Approximate values: calculated results with some random noise added.

Next is the carbon–yttrium complex (C_O–Y_Hf) in monoclinic HfO₂ (remark: C_O–Y_Hf(+5) has rearranged away from the named sites; C_O–Y_Hf(+5) may not be converged; the host may rearrange around C_O(+6); C_O(+6) may not be converged), where approximate r2SCAN meta-GGA puts the binding energy (> 0 is attractive) for C_O[6+] + Y_Hf[1−] → (C_O-Y_Hf)[5+] at about 1.5 eV.
Our approximate HSE06 hybrid DFT estimate of the binding energy (> 0 is attractive) for Si_In[1+] + V_In[3−] → (Si_In-V_In)[2−] for the silicon–vacancy complex (Si_In–V_In) in cubic In₂O₃ is 2.15 eV.
Our approximate PBE0 estimate of the binding energy (> 0 is attractive) for Ba_Hf[0] + F_O[1+] → (Ba_Hf-F_O)[1+] for the barium–fluorine complex (Ba_Hf–F_O) in monoclinic HfO₂ (P2₁/c, #14) (remark: the host may rearrange around Ba_Hf–F_O(+1); the host may rearrange around Ba_Hf(0)) is 0.68 eV.
The approximate HSE06 hybrid DFT data give the binding energy (> 0 is attractive) for La_Zr[0] + Ti_Hf[0] → (La_Zr-Ti_Hf)[0] for La on Zr's site next to Ti on Hf's site in HfZrO4 (Pc, an ordered alloy) as about 0.52 eV.
Entry for the cadmium–vacancy complex (Cd_In–V_P) in InP: approximate HSE06 hybrid DFT binding energy (> 0 is attractive) for Fermi level at the conduction band minimum = 0.35 eV.
According to approximate HSE06 hybrid DFT, the binding energy (> 0 is attractive) for Fermi level in the middle of the gap for the oxygen–scandium complex (O_C–Sc_Si) in 4H-SiC (P6₃mc, #186) equals about 2.6 eV.
